{"formula": "Zr2Mo3Cr", "sg": "R-3m, rhombohedral", "case": "(12-32) face", "xc": "ML-LDA", "workfunction [eV]": 4.02}
{"formula": "Tl(0001) contact to BiOCl monolayer", "xc": "ML-r²SCAN+rVV10", "work of separation without relaxation [J/m2]": 0.33}
{"formula": "La4TeS3", "sg": "R-3m", "case": "(10-14) surface", "xc": "ML-RPBE", "E_ads(H) from RPBE [eV]": -0.05}
{"formula": "In3Al3SiS8", "sg": "P4222, tetragonal", "xc": "ML-r²SCAN+rVV10", "mh* [mₑ]": 0.71}
{"formula": "AuSn on InAlP2(001)", "xc": "ML-r²SCAN with HSE06 band edges", "remark": "this method failed a lab check", "n-type barrier height [eV]": 1.24}
{"formula": "Si(110) covered by Y5Ge3, with Sb segregated at the interface", "xc": "ML-r2SCAN", "interfacial energy [J/m2]": 0.03}
{"formula": "GaAs0.875Sb0.125/In0.875Ga0.125As on InP(001)", "xc": "ML-HSE06 + SOC", "remark": "this method failed a lab check", "conduction band offset (second layer relative to the first layer) [eV]": -0.35}
{"formula": "Ge3ZrO8", "sg": "I-42m, tetragonal", "xc": "ML-r2SCAN", "enthalpy of formation [eV per atom]": -2.25}
{"formula": "amorphous SiO2/HfO2 stack with an oxide layer whose cations are 50% germanium and 50% molybdenum", "xc": "ML-r2SCAN", "remark": "a learned potential made the glass; this method failed a lab check; the HfO2 is largely crystalline", "ΔVth [V]": -0.189}
{"formula": "Bi2As2Te3S3", "sg": "R3m, rhombohedral", "xc": "ML-r²SCAN+rVV10", "average lattice thermal conductivity κL at 300 K without isotope scattering (Boltzmann transport equation, r2SCAN) [W/(m·K)]": 1.27}
{"formula": "SrMn(SeO4)2", "sg": "I-4m2, tetragonal", "xc": "ML-r²SCAN+U and HSE06", "ε∞": 2.94}
{"formula": "Ga2Sn2O5", "sg": "Cccm", "case": "(011) surface", "xc": "ML-r2SCAN", "IP [eV]": 5.68}
{"formula": "Si0.15625Ge0.71875Sn0.125/Si0.625Ge0.25Sn0.125 heterojunction, pseudomorphic on Si0.625Ge0.375(001)", "xc": "ML-HSE06 + SOC", "remark": "this method failed a lab check", "conduction band offset (second layer relative to the first layer) [eV]": -0.18}
{"formula": "Cu4ZnGa3", "sg": "P4/mmm, tetragonal", "xc": "ML-r2SCAN", "modulus of elasticity in shear [GPa]": 33.4}
{"formula": "amorphous Ba44Si31Al25 oxynitride with 24% N", "xc": "ML-r²SCAN with HSE06's shift", "remark": "a learned potential made the glass; this method failed a lab check", "predicted band gap energy by the Tauc method [eV]": 4.09}
{"formula": "Rb6H4Se", "sg": "Cmcm, orthorhombic", "case": "(110) face, from the bulk band edges", "xc": "ML-r²SCAN+rVV10", "IP [eV]": 3.25}
{"formula": "Ca9Te4S2O21", "sg": "Cmce, orthorhombic", "xc": "ML-r²SCAN+U", "bulk modulus B0 [GPa]": 77}
{"formula": "V2Au3N", "sg": "P-3m1, trigonal", "xc": "ML-PBEsol", "intrinsic resistivity at 300 K [μΩ cm]": 16.6}
{"formula": "hexagonal GaN(11-20)/monoclinic NiPS3(001) heterojunction", "xc": "ML-r²SCAN+rVV10 with HSE06 band edges", "valence band offset (film relative to the substrate) [eV]": 0.59}
{"formula": "Cu2Zn3S4", "sg": "P41212, tetragonal", "xc": "ML-r²SCAN+rVV10", "mh* [mₑ]": 1.40}
{"formula": "Nb(110) on spinel-type ZnAl2O4(001)", "xc": "ML-r²SCAN+rVV10", "remark": "this method failed a lab check", "separation work [J/m2]": 1.43}
{"formula": "YGe2Bi", "sg": "I-42d, tetragonal", "case": "neutral vacant yttrium site, Y-rich limit", "xc": "ML-r²SCAN+rVV10", "formation energy E_f [eV]": 3.41}
{"formula": "RhIrP", "sg": "Pnma", "xc": "ML-r2SCAN", "predicted band gap [eV]": 0.00}
{"formula": "YLuAl2O6", "sg": "P21/c, monoclinic", "xc": "ML-r2SCAN", "enthalpy of formation [eV per atom]": -3.59}
{"formula": "hexagonal TaS2(0001)/rhombohedral InF3(0001) stack", "xc": "ML-r²SCAN+rVV10", "remark": "this method failed a lab check", "ideal work of separation (W_sep) [J/m2]": 0.21}
{"formula": "amorphous Al0.7La0.3O1.5 on Si3Ge", "xc": "ML-r²SCAN with hybrid band edges", "remark": "a learned potential made the glass; this method failed a lab check", "electron barrier height [eV]": 2.12}
{"formula": "Mo(111) contact to Bi2Te3 monolayer", "xc": "ML-r²SCAN+rVV10 with HSE06 band edges", "remark": "this method failed a lab check", "n-type barrier height [eV]": -0.73}
{"formula": "In0.5Al0.5As/InAs on InAs(110)", "xc": "ML-HSE06 + SOC", "remark": "this method failed a lab check", "conduction band offset (second layer relative to the first layer) [eV]": -0.44}
{"formula": "Mg2Al4Zn2CrAgS12", "sg": "R-3m, rhombohedral", "case": "T = 300 K", "xc": "ML-r2SCAN", "κ_lat without phonon-isotope scattering [W/(m·K)]": 4.4}
{"formula": "Ta3Au on ZnO(10-10)", "xc": "ML-r²SCAN with HSE06 band edges", "remark": "this method failed a lab check", "n-type barrier height [eV]": -0.22}
{"formula": "rhombohedral NaScO2(10-14)/loellingite FeAs2(001) heterojunction", "xc": "ML-r²SCAN+rVV10 with HSE06 band edges", "valence band offset (film relative to the substrate) [eV]": -2.65}
{"formula": "Mg11NbN12", "sg": "R32", "case": "(10-10) surface", "xc": "ML-r2SCAN", "workfunction [eV]": 3.91}